Estimated by a model fitted to DFT

We ran surrogate r2SCAN+rVV10 on I41/amd TbPO4(110) on P-3m1 MgAl2C2(0001) and found that its W_sep is 1.3 J/m2. We ran surrogate r2SCAN+rVV10 on tetragonal InGaAs2(100) [zincblende (110)] on perovskite GdScO3(001) and found that its W_sep is 1.4 J/m2. When cubic MnS(100) on rhombohedral Sb2Te2Se(0001) is calculated with surrogate r2SCAN+rVV10, the W_sep is 0.4 J/m2. When R-3m CuAlO2(01-12) on I4mm BaSrTi2O6(110) [perovskite (100)] is calculated with surrogate r2SCAN+rVV10, the W_sep is 1.7 J/m2. We ran surrogate r2SCAN+rVV10 on C2/m Ti8Se3(20-1) on Fm-3m Cu(100) and found that its W_sep is 3.5 J/m2. We ran surrogate r2SCAN+rVV10 on P31c Si3N4(10-10) on P-4m2 AlGaAs2(112) [zincblende (110)] and found that its W_sep is 1.8 J/m2. We ran surrogate r2SCAN+rVV10 on fcc Pb(110) on trigonal SiO2(01-11) (remark: this method failed a lab check: work of separation) and found that its W_sep is 0.7 J/m2. When Mg(0001) on Ti-ended Ti2AlC(0001) (211 MAX structure) is calculated with surrogate r2SCAN+rVV10 (remark: this method has passed no lab check, and failed one on pairs that react), the W_sep is 2.7 J/m2. When cubic InSb(110) on zinc-blende BeTe(110) is calculated with surrogate r2SCAN+rVV10, the W_sep is 0.3 J/m2. We ran surrogate r2SCAN+rVV10 on AlB2-type YSi2(10-11) on tetragonal ZnGa2S4(100) (remark: this method failed a lab check: work of separation) and found that its W_sep is 0.6 J/m2. We ran surrogate r2SCAN+rVV10 on cubic HfW2(100) on cubic HfRu(100) and found that its W_sep is 5.4 J/m2. We ran surrogate r2SCAN+rVV10 on orthorhombic NiGe(101) on rhombohedral TlErS2(0001) (remark: this method failed a lab check: work of separation) and found that its W_sep is 0.6 J/m2. We ran surrogate r2SCAN+rVV10 on hexagonal ZrNi3(0001) on cubic TiRu(111) and found that its W_sep is 4 J/m2. When Na(110) on HfO2(110) (polar orthorhombic hafnia structure) is calculated with surrogate r2SCAN+rVV10 (remark: this method failed a lab check: a work of adhesion's change between two substrates), the W_sep is 0.9 J/m2. When Im-3m Nb(110) on P63/mmc Ti2InN(0001) is calculated with surrogate r2SCAN+rVV10, the W_sep is 4.8 J/m2. We ran surrogate r2SCAN+rVV10 on marcasite-type CuSe2(010) on tetragonal Ti5Te4(100) and found that its W_sep is 1 J/m2. When cubic Cu3Au(111) on SnSe(100) (Pnma) is calculated with surrogate r2SCAN+rVV10 (remark: this method failed a lab check: work of separation), the W_sep is 1.1 J/m2. When rock-salt NdN(100) on orthorhombic Sn2S3(001) is calculated with surrogate r2SCAN+rVV10, the W_sep is 0.9 J/m2. We ran surrogate r2SCAN+rVV10 on Pm-3m SrHg(110) on Fm-3m Rh2P(110) and found that its W_sep is 2.6 J/m2. When ZrSi2-type HfGe2(001) on body-centered tetragonal In(001) is calculated with surrogate r2SCAN+rVV10, the W_sep is 1.3 J/m2. We ran surrogate r2SCAN+rVV10 on cubic TiC(100) on cubic Sc3InN(110) and found that its W_sep is 2 J/m2. We ran surrogate r2SCAN+rVV10 on tetragonal MnIr(112) on tetragonal TaMoN(001) and found that its W_sep is 2.5 J/m2. We ran surrogate r2SCAN+rVV10 on tetragonal Pd4S(001) on CsCl-type TlCl(100) (remark: this method failed a lab check: work of separation) and found that its W_sep is 1.1 J/m2. When hexagonal ScTe(10-13) on tetragonal TiAl(001) is calculated with surrogate r2SCAN+rVV10, the W_sep is 2.8 J/m2. We ran surrogate r2SCAN+rVV10 on orthorhombic Pd3B(001) on L12 NbRh3(100) and found that its W_sep is 4 J/m2. When MoSi2-type TaNi2(001) on cubic Li2Te(111) is calculated with surrogate r2SCAN+rVV10 (remark: this method failed a lab check: work of separation), the W_sep is 1.2 J/m2. We ran surrogate r2SCAN+rVV10 on Be(0001) deposited on ReO3(110) (rhenium trioxide structure) (remark: this method has passed no lab check, and failed one on pairs that react) and found that its W_sep is 2 J/m2. We ran surrogate r2SCAN+rVV10 on L12 ThRh3(111) on InSe(0001) (P6_3/mmc) (remark: this method failed a lab check: work of separation) and found that its W_sep is 1.5 J/m2. We ran surrogate r2SCAN+rVV10 on orthorhombic PtGe2(110) on trigonal PtS2(0001) (remark: this method failed a lab check: work of separation) and found that its W_sep is 0.4 J/m2. When hexagonal VB2(10-12) on tetragonal NbP(001) is calculated with surrogate r2SCAN+rVV10, the W_sep is 4.2 J/m2. We ran surrogate r2SCAN+rVV10 on tetragonal Zr2Si(101) on tetragonal Fe2B(101) and found that its W_sep is 3.6 J/m2. When Pnma TiB(001) on P42/mnm IrO2(101) is calculated with surrogate r2SCAN+rVV10, the W_sep is 5.2 J/m2.